Machine-learning estimates, not calculations

Crystal  Functional  Remark  Result
ScAlN$_2$ (010) [wurtzite (10-10)] with a Fe (110) overlayer  ML-predicted r2SCAN+rVV10  this method failed a lab check: work of separation  separation work 2.06 J m⁻²
BaAgP (10$\bar{1}$2) with an A15 W (110) overlayer  ML-predicted r2SCAN+rVV10  this method failed a lab check: work of separation  separation work 2.4 J m⁻²
CuGaS$_2$ (110) with a NdCd (110) overlayer  ML-predicted r2SCAN+rVV10  this method failed a lab check: work of separation  separation work 1.92 J m⁻²
Fddd TiSi2(010) on Im-3m Mo(110)  ML-predicted r2SCAN+rVV10  -  separation work 4.24 J m⁻²
La (111) on RuSi (110)  ML-predicted r2SCAN+rVV10  this method has passed no lab check, and failed one on pairs that react  ideal work of separation (W$_{sep}$) 2.74 J m⁻²
Fm-3m Co2FeAl(110) on I4/mmm NbPd3(112)  ML-predicted r2SCAN+rVV10  -  separation work 4.27 J m⁻²
Li$_3$Sb (111) with a TbHg (111) overlayer  ML-predicted r2SCAN+rVV10  this method failed a lab check: work of separation  separation work 1.33 J m⁻²
CdBr$_2$ (0001) with a SrZn$_2$P$_2$ (0001) overlayer  ML-predicted r2SCAN+rVV10  -  separation work 0.37 J m⁻²
LaGa$_2$ (0001) with an Au (100) overlayer  ML-predicted r2SCAN+rVV10  -  separation work 2.96 J m⁻²
Pm-3m Ca3SnO(100) on Pm-3m CsCl(110)  ML-predicted r2SCAN+rVV10  -  separation work 0.39 J m⁻²
MgSe$_2$ (100) with a hexagonal La (0001) overlayer  ML-predicted r2SCAN+rVV10  this method failed a lab check: work of separation  separation work 3.64 J m⁻²
KAuO$_2$ (010) with a SiGe (110) overlayer  ML-predicted r2SCAN+rVV10  -  separation work 0.35 J m⁻²
Pt$_3$Sn (111) on Co-terminated CoSi (111)  ML-predicted r2SCAN+rVV10  this method has passed no lab check, and failed one on pairs that react  ideal work of separation (W$_{sep}$) 3.07 J m⁻²
Ni$_3$Sn$_4$ (001) with a Pt$_2$Si$_3$ (10$\bar{1}$0) overlayer  ML-predicted r2SCAN+rVV10  -  separation work 1.97 J m⁻²
Cs$_2$Se$_3$ (010) with a Ru (10$\bar{1}$0) overlayer  ML-predicted r2SCAN+rVV10  this method failed a lab check: work of separation  separation work 1.52 J m⁻²
F-43m BeS(110) on Pnma SrHfO3(001)  ML-predicted r2SCAN+rVV10  -  separation work 1.95 J m⁻²
P63mc Ru7B3(10-10) on I4/mmm NbPd3(001)  ML-predicted r2SCAN+rVV10  -  separation work 4.97 J m⁻²
CuAu (101) on TiN (001)  ML-predicted r2SCAN+rVV10  this method has passed no lab check, and failed one on pairs that react  ideal work of separation (W$_{sep}$) 1.63 J m⁻²
SrNiF$_6$ (11$\bar{2}$0) with an AlGaN$_2$ (010) [wurtzite (10-10)] overlayer  ML-predicted r2SCAN+rVV10  -  separation work 1.1 J m⁻²
Fd-3m Ge(110) on R-3m KYS2(10-14)  ML-predicted r2SCAN+rVV10  -  separation work 0.62 J m⁻²
InAs (110) with a CuCl (110) overlayer  ML-predicted r2SCAN+rVV10  -  separation work 0.52 J m⁻²
CaSe (100) with a ZnIn$_2$Se$_4$ (100) overlayer  ML-predicted r2SCAN+rVV10  -  separation work 0.26 J m⁻²
Pm-3m ThRh3(110) on P-3m1 ZrTe2(0001)  ML-predicted r2SCAN+rVV10  -  separation work 1.99 J m⁻²
Au (111) with an YCu$_5$ (0001) overlayer  ML-predicted r2SCAN+rVV10  -  separation work 3.34 J m⁻²